# Predictions of a model fitted to DFT for real and hypothetical materials

compound; symmetry; theory; average electron effective mass [m_0]
Y2ZrGeTe6; P-1; ML-r2SCAN+rVV10; 0.48
C4H16I4F2O2Pb; No. 14; ML-r2SCAN+rVV10; 0.45
As1 B3 P2; No. 9; ML-r2SCAN+rVV10; 0.36
K3Sc4Tl6F21; I4/m; ML-r²SCAN; 1.15
F6 Pb1 Zn2; No. 162; ML-r²SCAN; 0.61
GaC4H12I4; C2/m; ML-r2SCAN+rVV10; 1.12
In1 Te3 Y1; No. 160; ML-r2SCAN+rVV10; 0.31
KCuHg2F8; Cmmm; ML-r²SCAN; 6.3
C10H6Br2; No. 62; ML-r2SCAN+rVV10; 3.1
Br4 Ca1; No. 2; ML-r2SCAN+rVV10; 1.31
sodalite-type Ca4Al6WO16; No. 217; ML-r²SCAN; 0.57
MgP2O4; P42/mbc; ML-r²SCAN; 1.25
CoInO(BO3); I41md; ML-r2SCAN+U; 0.42
YMgAlSe2S2; Cc; ML-r2SCAN+rVV10; 0.66
Al1 B3 Ba10 Nb4 O28; No. 166; ML-r2SCAN+rVV10; 5.5
MgNiSb2O7; P-1; ML-r2SCAN+U; 0.33